* SnO2-terminated BaSnO3(001) with a K(110) overlayer: ML-r²SCAN+rVV10 vertical distance across the interface 1.79 Å
* ferroelectric orthorhombic ZrO2(110)/tetragonal CuGaSe2(101) interface: ML-r²SCAN+rVV10 interface dipole -1.57 eV
* orthorhombic AsBi3La4 (space group Cmmm): ML-r²SCAN+rVV10 ε_2 at 1.25 eV excluding the intraband (Drude) term 11.9
* tetragonal F4Zn (space group P42/mnm): ML-r²SCAN+U+rVV10 vibrational contribution to the free energy at 600 K -98 meV atom⁻¹